Task: estimate the ML-r2SCAN with HSE06 band edges result for a Pt2Ga3 contact to c-BN(001) (remark: this method failed a lab check).
Answer: n-type Schottky barrier 3.25 eV